Estimates from a network trained on simulations for known or invented materials

crystal; space group; method; lowest plasmon energy ħω_pl [eV]
Al19Fe3Ni3Y2; C2/m; ML-r2SCAN; 16.7
Hf2W6C2NO3; Pmn21; ML-r2SCAN; 19.4
Al5Ba2Pd3; Ibam; ML-r2SCAN; 11.5
Ca2CoGe3Pt4; P-4m2; ML-r2SCAN; 14.9
YRh2Zn10; Fmmm; ML-r2SCAN; 13.1
Al72La23Zr; P-6m2; ML-r2SCAN; 13.5
B6Ga3Ru8V6; C2/m; ML-r2SCAN; 20.9
La4Al3Ga4Ru; P63mc; ML-r2SCAN; 13.2
GaNiU; P-62m; ML-r2SCAN; 15.2
Sc4TiPt5; P4/mmm; ML-r2SCAN; 11.6
AuLa3Sc3Sn2; P-62m; ML-r2SCAN; 12.4
GaHf3Mn2; Cmmm; ML-r2SCAN; 18.0
GeSc6Se3Si2; C2/m; ML-r2SCAN+rVV10; 17.2
Y15Fe3Si4Ni8Ge13; C2/m; ML-r2SCAN; 16.0
NaGa4SnSb3; P-43m; ML-r2SCAN+rVV10; 13.7
Mn2Fe3NiB3; Fmmm; ML-r2SCAN; 21.1